Estimates from a network trained on simulations.

Task: estimate the ML-r2SCAN result for Hf2GaAl [P4/mmm].
Answer: phonon-limited resistivity at 300 K 18 μΩ cm

Task: estimate the ML-r2SCAN result for Ce2Ni5B4 [C2/m].
Answer: phonon-limited resistivity at 300 K 78 μΩ cm

Task: estimate the ML-r2SCAN result for GdCoGeH2 [P63/mmc].
Answer: phonon-limited resistivity at 300 K 35 μΩ cm

Q: What does ML-r2SCAN give for Nb3WMo6 [C2/m]?
A: The phonon-limited resistivity at 300 K is 6 μΩ cm.

Q: What does ML-r2SCAN give for DyPtCd [P-62m]?
A: The phonon-limited resistivity at 300 K is 40 μΩ cm.

Task: estimate the ML-PBEsol result for PaN [Pmm2].
Answer: phonon-limited resistivity at 300 K 18 μΩ cm

Task: estimate the ML-r2SCAN result for CaHgPo2 [Fddd].
Answer: phonon-limited resistivity at 300 K 83 μΩ cm

Q: What does ML-PBEsol give for Ti3HoO [Cmcm]?
A: The phonon-limited resistivity at 300 K is 74 μΩ cm.

Task: estimate the ML-r2SCAN result for SrSc4 [I4/mmm].
Answer: phonon-limited resistivity at 300 K 102 μΩ cm

Q: What does ML-r2SCAN give for La2Pd4ZnAl3 [Amm2]?
A: The phonon-limited resistivity at 300 K is 55 μΩ cm.

Q: What does ML-r2SCAN give for Pb4Ge2Si5 [Ibam]?
A: The phonon-limited resistivity at 300 K is 65 μΩ cm.

Task: estimate the ML-r2SCAN result for Ti3Ni2O [P4132].
Answer: phonon-limited resistivity at 300 K 158 μΩ cm